Machine-learning estimates, not calculations

- β-Ga2O3, hafnium replacing a gallium atom paired with substitutional phosphorus on the gallium sublattice: ML-estimated HSE06 binding energy in the neutral charge state 0.36 eV
- α-quartz SiO2, nearest-neighbour configuration of a single Mg atom replacing Si and Be occupying one Si site: ML-predicted HSE06 binding energy for Be_Si(0) + Mg_Si(+1) → Be_Si–Mg_Si(+1) 2.66 eV
- α-Al2O3, C_i interstitial paired with an extra, interstitial Na atom: ML-estimated HSE06 defect-pair binding energy for C_i(+2) + Na_i(+1) → C_i–Na_i(+3) -0.31 eV
- monoclinic HfO2, arsenic at an oxygen site paired with an extra, interstitial copper atom: surrogate HSE06 equilibrium binding energy at the host's own trapped hole's level -3.2 eV
- 4H-SiC, Ga at a site normally held by Si as a nearest neighbour of substitutional Cr on the Si site: ML-estimated HSE06 binding energy (positive if they attract) (between neutral defects) 0.83 eV
- bulk hexagonal BN, single Al atom replacing B and Ba occupying one B site side by side: surrogate HSE06 binding energy of the pair in charge state +1 1.14 eV
- zinc-blende InP, N_P substitution next to a missing In atom: ML-HSE06 charge-conserving binding energy for N_P(0) + v_In(0) → N_P–v_In(0) 0.16 eV
- wurtzite GaN, In on Ga's site next to a vacancy of Ga: surrogate HSE06 binding energy (positive if they attract) (In_Ga(0) + v_Ga(+1) → In_Ga–v_Ga(+1)) 0.08 eV